A fitted model's guesses for materials that may not exist (not calculations)

[ML-r2SCAN with HSE06 band edges] YN (Fm-3m), interstitial K (remark: further charges may be stable): (+/0) donor level above the valence band = 1.26 eV
[ML-r2SCAN with HSE06 band edges] Sc2(SiN2)3 (R-3c, rhombohedral), C on the N site (C_{N}) (remark: further charges may be stable): (+/0) donor level above the valence band = 0.78 eV
[ML-r2SCAN with HSE06 band edges] Cs3MnH5 (I4/mcm, tetragonal), K in an interstitial position (K_{i}) (remark: further charges may be stable): (+/0) donor level above the valence band = 3.24 eV
[ML-HSE06 hybrid DFT] C19H16O3 (P-1, triclinic), O vacancy (V_{O}) (remark: further charges may be stable): (+/0) donor level above the valence band = 0.58 eV
[ML-r2SCAN with HSE06 band edges] Au2O3 (Fdd2, orthorhombic), Ba on the Au site (Ba_{Au}) (remark: further charges may be stable): (+/0) donor level above the valence band = 0.75 eV
[ML-DD-RSH-CAM] wurtzite-kesterite Cu2ZnSiS4, antisite S on the Si sublattice (S_{Si}) (remark: further charges may be stable): (+/0) donor level above the valence band = 1.11 eV
[ML-HSE06 hybrid DFT] In4GaAs5 (P3, trigonal), antisite In on the Ga sublattice (In_{Ga}) (remark: further charges may be stable): (+/0) donor level above the valence band = 0.01 eV
[ML-r2SCAN+rVV10 with HSE06 band edges] Tl3P11 (Pbcn, orthorhombic), native P interstitial (P_{i}) (remark: further charges may be stable): (+/0) donor level above the valence band = 0.68 eV
[ML-DD-RSH-CAM] Cd4CaS5 (I-4), In on Cd's site (remark: further charges may be stable): (+/0) donor level above the valence band = 3.28 eV
[ML-HSE06 hybrid DFT] orthorhombic perovskite YCoO3, N on the O site (N_{O}) (remark: further charges may be stable): (+/0) donor level above the valence band = 1.25 eV
[ML-DD-RSH-CAM] SnO2 (Pbcn, orthorhombic), F on the O site (F_{O}) (remark: further charges may be stable): (+/0) donor level above the valence band = 4.33 eV
[ML-r2SCAN with HSE06 band edges] InGa7O12 (P-1), interstitial H (remark: further charges may be stable): (+/0) donor level above the valence band = 3.90 eV
[ML-DD-RSH-CAM] MgZrIrIn (F-43m, cubic), Bi on the In site (Bi_{In}) (remark: further charges may be stable): (+/0) donor level above the valence band = 0.83 eV
[ML-r2SCAN with HSE06 band edges] Nb2CoGaSn2 (I-42d, tetragonal), H in an interstitial position (H_{i}) (remark: further charges may be stable): (+/0) donor level above the valence band = 0.71 eV
[ML-HSE06 hybrid DFT] SnGeS2 (R3m, rhombohedral), S vacancy (V_{S}) (remark: further charges may be stable): (+/0) donor level above the valence band = 0.30 eV
[ML-r2SCAN with HSE06 band edges] KGe2N3 (Cmc21, orthorhombic), native N interstitial (N_{i}) (remark: further charges may be stable): (+/0) donor level above the valence band = 1.39 eV
[ML-HSE06 hybrid DFT] Cu2CdGeSe4 (I-42m, tetragonal), Sb on the Ge site (Sb_{Ge}) (remark: further charges may be stable): (+/0) donor level above the valence band = 0.71 eV
[ML-r2SCAN with HSE06 band edges] andalusite (Al2SiO5), Ti on the Al site (Ti_{Al}) (remark: further charges may be stable): (+/0) donor level above the valence band = 3.86 eV
[ML-HSE06 hybrid DFT] PtN2S2 (C2/m, monoclinic), Pt vacancy (V_{Pt}) (remark: further charges may be stable): (+/0) donor level above the valence band = 0.86 eV
[ML-DD-RSH-CAM] Ba4Sb6O19 (I23, cubic), F on the O site (F_{O}) (remark: further charges may be stable): (+/0) donor level above the valence band = 4.29 eV
[ML-r2SCAN with HSE06 band edges] NaVO2Br2 (P21, monoclinic), H in an interstitial position (H_{i}) (remark: further charges may be stable): (+/0) donor level above the valence band = 1.64 eV
[ML-HSE06 hybrid DFT] BiCuSe2 (R-3m, rhombohedral), antisite Bi on the Cu sublattice (Bi_{Cu}) (remark: further charges may be stable): (+/0) donor level above the valence band = 0.97 eV
[ML-HSE06 hybrid DFT] Ga3AlN4 (Cm, monoclinic), Te on the N site (Te_{N}) (remark: further charges may be stable): (+/0) donor level above the valence band = 3.59 eV
[ML-HSE06 hybrid DFT] Cd4Se3Te (Pmn21, orthorhombic), antisite Te on the Cd sublattice (Te_{Cd}) (remark: further charges may be stable): (+/0) donor level above the valence band = 0.57 eV